Machine-learning estimates, not calculations

| Compound | Theory | Remark | Ideal work of separation [J/m2] |
|---|---|---|---|
| I-42d CdSnP2(101) on I41/amd HfSiO4(100) | ML-predicted r²SCAN+rVV10 | - | 0.66 |
| CuMnAs(001)/TaNi2(110) | ML-predicted r²SCAN+rVV10 | - | 3.89 |
| IrP3(100)/BaCu2O2(001) | ML-predicted r²SCAN+rVV10 | - | 1.71 |
| Pd(111) on top of OsO2(101) (rutile type) | ML-predicted r²SCAN+rVV10 | this method has passed no lab check, and failed one on pairs that react | 2.22 |
| Pm-3m TaIr3(111) on Fm-3m CaS(100) | ML-predicted r²SCAN+rVV10 | this method failed a lab check: work of separation | 1.3 |
| ScPt3(111)/NiSi2(110) | ML-predicted r²SCAN+rVV10 | - | 3.45 |
| P63/mmc MoTe2(0001) on P-3m1 Ge2Sb2Te5(0001) | ML-predicted r²SCAN+rVV10 | - | 0.26 |
| P42/mnm MoO2(100) on I4/mmm NbPd3(112) | ML-predicted r²SCAN+rVV10 | - | 2.34 |
| P-6m2 MoC(10-10) on F-43m InP(111)B | ML-predicted r²SCAN+rVV10 | this method failed a lab check: work of separation | 2.13 |
| ScSi(001)/BeSe(100) | ML-predicted r²SCAN+rVV10 | this method failed a lab check: work of separation | 1.39 |
| PtS(110)/CaI2(0001) | ML-predicted r²SCAN+rVV10 | - | 0.27 |
| P-31c Ti6O(10-10) on I4/mcm Zr2Ni(110) | ML-predicted r²SCAN+rVV10 | - | 4.01 |